Estimated by a model fitted to DFT

corundum (Al2O3), Hf on Al's site next to interstitial Mn / ML-HSE06 / binding energy (positive if they attract) (Hf_Al(-1) + Mn_i(-1) → Hf_Al–Mn_i(-2)): 1.25 eV
α-GaN, nearest-neighbour pair of Cl at a site normally held by N and the Li interstitial / ML-predicted HSE06 / binding energy of the complex formed via Cl_N(+2) + Li_i(+1) → Cl_N–Li_i(+3): -0.85 eV
C (space group Fd-3m), H atom at an interstitial site beside substitutional B on the C sublattice / ML-estimated HSE06 / binding energy associated with B_C(-1) + H_i(-1) → B_C–H_i(-2): -1.33 eV
diamond-cubic Ge, nearest-neighbor pair of an extra, interstitial C atom and an As atom occupying a Ge site / ML-HSE06 / binding energy of the pair in charge state 0: 0.62 eV
Si (space group Fd-3m), Ti hopping via vacancies, diamond-cubic, on Si's site, paired with a vacancy of Si, charge 0 / estimated r2SCAN / long-range migration barrier: 1.83 eV
SiC (space group F-43m), N migration by the interstitial mechanism, 3C, charge -1 / surrogate r2SCAN / migration barrier: 2.31 eV
bixbyite In2O3, Zr on the In sublattice directly beside substitutional Be on the In site / ML-HSE06 (remark: shallow levels aren't counted) / (+1/0) level measured from the valence band maximum: 0.82 eV
SnO2 (space group P42/mnm), vacancy-mediated manganese diffusion, rutile, on Sn's site, paired with a vacancy of Sn, charge -1 / ML-HSE06 / long-range migration barrier: 3.38 eV
Hf0.5Zr0.5O2 in hafnia's polar orthorhombic form, with Hf and Zr in alternate (001) planes, Mg on Hf's site next to a vacancy of Hf / ML-HSE06 (remark: shallow levels aren't counted) / (-3/-4) level measured from the valence band maximum: 2.1 eV
h-BN (space group P63/mmc), Na_B substitution paired with O replacing a N atom / surrogate HSE06 / binding energy for E_F pinned at the valence band's top: 2.57 eV
quartz (SiO2) (space group P3221), Sn at a site normally held by Si paired with P on the O sublattice at nearest-neighbour distance / ML-estimated HSE06 / binding energy (positive if they attract) (P_O(+2) + Sn_Si(0) → P_O–Sn_Si(+2)): 2.04 eV
monoclinic HfO2, substitutional As on the Hf sublattice next to a N interstitial / estimated HSE06 / binding energy (positive if they attract) (As_Hf(+1) + N_i(-1) → As_Hf–N_i(0)): 1.36 eV
hexagonal La2O3, substitutional In on the La site adjacent to one Sn atom in place of a host La atom / ML-predicted HSE06 (remark: shallow levels aren't counted) / transition level above valence band (+1/-1): 3.63 eV
monoclinic ZrO2, complex of Si in place of one O atom and Ti replacing a Zr atom / surrogate HSE06 (remark: shallow levels aren't counted) / -2/-3 thermodynamic level below the CBM: 0.57 eV
zircon, ZrSiO4, one Ga atom in place of a host O atom and a single As atom replacing O side by side / ML-HSE06 / reaction energy gain for As_O(-1) + Ga_O(-1) → As_O–Ga_O(-2): 0.64 eV
AlAs, Al-site vacancy neighboring vanadium at an interstitial site / surrogate HSE06 hybrid DFT / Eb (neutral defects, energy cost of separating the pair): 3.28 eV